Every entry in this file is a machine-learned estimate of what the listed functional would return, not a calculated or measured result. Some random noise has been added.

We report the ML-DFT (r2SCAN) relaxed work of separation (impurity left on the energetically preferred surface) for LaB6(111) coated with Pb(001), with C impurities at 1.1e15 cm⁻² at the boundary (remark: not checked against measurements) as about 0.4 J m⁻².
Property: pairing energy (positive if bound) for neutral pair from neutral constituents; system: interstitial Nb next to interstitial Ti in 2H-WSe2 (P63/mmc); ML-hybrid DFT (HSE06) value: about 1.4 eV.
For the pair binding energy (neutral pair from neutral constituents, positive means attraction) of the zinc-tantalum pair (Znᵢ–Taᵢ) in zinc blende Si₀.₅Ge₀.₅ (an ordered alloy), ML-hybrid DFT (HSE06) yields 1.45 eV.
Turning to the Hf interstitial sitting between the Ni3Ge film and the Si(110) surface (remark: an idealized interface), the ML-DFT (r2SCAN) interfacial segregation energy amounts to -3.2 eV.
Going by ML-DFT (r2SCAN), the solute segregation energy (energy with the dopant at its preferred interface site less that with it in the semiconductor) for Te at a site normally held by Si located at the SiGe(001)/Ti2AlC boundary (remark: an idealized interface) should be -2.8 eV.
The predicted interfacial work of separation (both surfaces relaxed, impurity retained by the one that binds it more strongly) for the V(110)/LaAlO3(11-20) stack with N impurities at 4.9e14 cm⁻² between the layers (remark: not checked against measurements), using ML-DFT (r2SCAN), is about 2.1 J m⁻².
